Task: estimate the ML-r2SCAN+rVV10 result for La<sub>2</sub>PdSi [R3m, No. 160].
Answer: plasma frequency 1.89 eV

Task: estimate the ML-r²SCAN result for LaNiAgSb<sub>2</sub> [I-4m2, No. 119].
Answer: plasma frequency 3.52 eV

Q: What does ML-r²SCAN give for SrMg<sub>4</sub>In [Pmma, No. 51]?
A: The plasma frequency is 3.55 eV.

Task: estimate the ML-r²SCAN result for LaAlSn2 [I4/mmm].
Answer: plasma frequency 3.87 eV

Task: estimate the ML-r²SCAN result for Sr10Mg6In3CuPt4 [P-4m2].
Answer: plasma frequency 2.71 eV

Q: What does ML-r²SCAN give for La<sub>2</sub>ZnGaC<sub>2</sub> [Cm, No. 8]?
A: The plasma frequency is 3.05 eV.

Task: estimate the ML-r²SCAN result for Fe<sub>20</sub>Al<sub>3</sub>B<sub>6</sub> [Fm-3m, No. 225].
Answer: plasma frequency 2.83 eV

Q: What does ML-r²SCAN give for MgPd<sub>3</sub>Ga<sub>2</sub> [Pmc2<sub>1</sub>, No. 26]?
A: The plasma frequency is 4.85 eV.

Q: What does ML-r²SCAN give for La<sub>4</sub>CoGa<sub>2</sub> [P2<sub>1</sub>/m, No. 11]?
A: The plasma frequency is 1.92 eV.

Task: estimate the ML-r²SCAN result for Cu<sub>6</sub>Au<sub>5</sub>Fe [Cm, No. 8].
Answer: plasma frequency 5.43 eV

Q: What does ML-r²SCAN give for LaMg<sub>6</sub>ZnPd [C2, No. 5]?
A: The plasma frequency is 3.55 eV.

Task: estimate the ML-r²SCAN result for Nb8O9N7 [Pmm2].
Answer: plasma frequency 1.58 eV